| formula | theory | unrelaxed W_sep [J/m^2] |
|---|---|---|
| WSi2(110)/1L ZrSe2 junction | ML-r2SCAN+rVV10 | 0.95 |